Machine-learning estimates, not calculations

## alpha-quartz silica, (Fe_i + Be_Si) complex
estimated HSE06 results
remark: shallow levels aren't counted
charge-state transition level (+2/+1) referenced to the VBM: 0.19 eV

## ZB gallium arsenide, (N_i + F_As) complex
ML-estimated HSE06 results
remark: shallow levels aren't counted
charge-state transition level (0/−1) referenced to the VBM: 1.09 eV

## diamond-cubic germanium [Fd-3m], (Ni_i + S_Ge) complex
ML-HSE06 results
remark: shallow levels aren't counted
charge-state transition level (+2/+1) referenced to the VBM: 0.13 eV

## tungstenite (tungsten disulfide) [P63/mmc], (Co_i + Al_W) complex
ML-estimated HSE06 results
remark: shallow levels aren't counted
charge-state transition level (0/−1) referenced to the VBM: 0.09 eV

## monoclinic HfO2 [P21/c], Br on O's site next to In on Hf's site
ML-predicted HSE06 results
remark: shallow levels aren't counted
charge-state transition level (0/−2) referenced to the VBM: 5.3 eV

## wurtzite gallium nitride, (V_Ga + Nb_Ga) complex
ML-HSE06 results
remark: shallow levels aren't counted
charge-state transition level (0/−1) referenced to the VBM: 1.78 eV

## diamond (carbon), (Na_i + Be_C) complex
ML-HSE06 results
remark: shallow levels aren't counted
charge-state transition level (0/−1) referenced to the VBM: 1.44 eV

## wurtzite aluminum nitride, (N_i + V_Al) complex
ML-estimated HSE06 results
remark: shallow levels aren't counted
charge-state transition level (+3/+2) referenced to the VBM: 0.18 eV

## monoclinic zirconium dioxide [P21/c], (H_i + Lu_Zr) complex
surrogate HSE06 results
remark: shallow levels aren't counted
charge-state transition level (+1/0) referenced to the VBM: 0.33 eV

## 2H-molybdenum disulphide, (Ni_i + Si_Mo) complex
surrogate HSE06 results
remark: shallow levels aren't counted
charge-state transition level (0/−1) referenced to the VBM: 0.59 eV

## HfZrO4 (HZO) [Pc], (La_Zr + B_Hf) complex, long-range-ordered alloy
ML-predicted HSE06 results
remark: shallow levels aren't counted
charge-state transition level (0/−2) referenced to the VBM: 1.48 eV

## 4H-silicon carbide, (C_i + Pt_C) complex
estimated HSE06 results
remark: shallow levels aren't counted
charge-state transition level (−1/−2) referenced to the VBM: 2.83 eV

## sapphire (aluminum oxide), (Mo_Al + Hf_Al) complex
estimated HSE06 results
remark: shallow levels aren't counted
charge-state transition level (+1/0) referenced to the VBM: 5.29 eV

## β-gallium(III) oxide, (Ga_i + F_O) complex
ML-estimated HSE06 results
remark: shallow levels aren't counted
charge-state transition level (+4/+2) referenced to the VBM: 3.04 eV

## c-boron nitride, (Sr_B + Sn_B) complex
surrogate HSE06 results
remark: shallow levels aren't counted
charge-state transition level (+1/0) referenced to the VBM: 1.42 eV

## rhombohedral perovskite LAO, (In_La + Ca_La) complex
estimated HSE06 results
remark: shallow levels aren't counted
charge-state transition level (+1/0) referenced to the VBM: 0.33 eV

## ZB indium phosphide, (C_i + Zn_In) complex
surrogate HSE06 results
remark: shallow levels aren't counted
charge-state transition level (+1/0) referenced to the VBM: 1 eV

## hexagonal lanthana [P-3m1], (K_i + Sn_La) complex
ML-estimated HSE06 results
remark: shallow levels aren't counted
charge-state transition level (0/−2) referenced to the VBM: 4.63 eV

## bixbyite indium(III) oxide [Ia-3], (Si_In + Li_In) complex
ML-HSE06 results
remark: shallow levels aren't counted
charge-state transition level (+2/+1) referenced to the VBM: 0.47 eV

## rock-salt magnesium oxide, (Sc_Mg + C_Mg) complex
ML-HSE06 results
remark: shallow levels aren't counted
charge-state transition level (−2/−4) referenced to the VBM: 6.19 eV

## diamond cubic silicon [Fd-3m], (Se_Si + O_Si) complex
ML-HSE06 results
remark: shallow levels aren't counted
charge-state transition level (+1/0) referenced to the VBM: 0.82 eV

## cubic zinc telluride, (Cl_Te + Al_Zn) complex
estimated HSE06 results
remark: shallow levels aren't counted
charge-state transition level (+2/0) referenced to the VBM: 1.31 eV

## α-tin monoxide [P4/nmm], (Ga_Sn + Cu_Sn) complex
ML-estimated HSE06 results
remark: shallow levels aren't counted
charge-state transition level (0/−1) referenced to the VBM: 0.49 eV

## zincite (zinc oxide), (Ge_Zn + As_Zn) complex
ML-estimated HSE06 results
remark: shallow levels aren't counted
charge-state transition level (+2/+1) referenced to the VBM: 2.05 eV